Properties predicted by machine learning:

Calculations on (ZnO)0.536(SiO2)0.274(In2O3)0.107(Al2O3)0.083 glass with ML-r2SCAN+rVV10 (remark: a learned potential made the glass) yield an energy of formation from the elements of -2.24 eV/atom.
Calculations on ZnInCrO4 (space group P4_122, #91) with ML-r2SCAN+U yield a m_h* of 6.8 m_e.